Machine-learning estimates, not calculations

NdZn (100) [Pm-3m]/GaN (10-10) [P6₃mc] stack
functional: ML-predicted r2SCAN+rVV10
remark: this method failed a lab check: work of separation
work of separation per unit area: 2.45 J/m^2

Ra (100) [Im-3m]/TaN (10-11) [P-62m] stack
functional: ML-predicted r2SCAN+rVV10
work of separation per unit area: 1.36 J/m^2

Pnma Pt3Ge2(100) on Fm-3m Pt(110)
functional: ML-predicted r2SCAN+rVV10
work of separation per unit area: 3.55 J/m^2

CoSi₂ (111) [Fm-3m]/Cr₅B₃ (112) [I4/mcm] stack
functional: ML-predicted r2SCAN+rVV10
work of separation per unit area: 5.05 J/m^2

PdAs₂ (100) [Pa-3]/LaRh (001) [Cmcm] stack
functional: ML-predicted r2SCAN+rVV10
work of separation per unit area: 2.36 J/m^2

Al (001)/diamond-type C (001) interface
functional: ML-predicted r2SCAN+rVV10
remark: this method failed its lab check
interface separation energy: 2.72 J/m^2

P63/mmc Hf(10-11) on P21/c Co2Al9(101)
functional: ML-predicted r2SCAN+rVV10
work of separation per unit area: 3.64 J/m^2

Fm-3m Al(100) on I-4 Ni3P(100)
functional: ML-predicted r2SCAN+rVV10
work of separation per unit area: 3.22 J/m^2

Al (111)/NbC (110) interface
functional: ML-predicted r2SCAN+rVV10
remark: this method has passed no lab check, and failed one on pairs that react
interface separation energy: 3.39 J/m^2

Dy (0001) [P6₃/mmc]/MoP (10-11) [P-6m2] stack
functional: ML-predicted r2SCAN+rVV10
work of separation per unit area: 3.72 J/m^2

HfC (100) [Fm-3m]/TiSi (001) [Pnma] stack
functional: ML-predicted r2SCAN+rVV10
work of separation per unit area: 2.42 J/m^2

P21/m MoTe2(001) on Fm-3m Al(111)
functional: ML-predicted r2SCAN+rVV10
work of separation per unit area: 0.54 J/m^2

Ba₂Nb₅O₉ (001) [P4/mmm]/VN (100) [Fm-3m] stack
functional: ML-predicted r2SCAN+rVV10
work of separation per unit area: 2.06 J/m^2

Pd (100) [Fm-3m]/AuSn (0001) [P6₃/mmc] stack
functional: ML-predicted r2SCAN+rVV10
work of separation per unit area: 3.12 J/m^2

Pbcn FeAl3Si2(100) on Im-3m Mo(100)
functional: ML-predicted r2SCAN+rVV10
work of separation per unit area: 4.64 J/m^2

CuZn (110)/MoSi₂ (001) interface
functional: ML-predicted r2SCAN+rVV10
remark: this method has passed no lab check, and failed one on pairs that react
interface separation energy: 2.71 J/m^2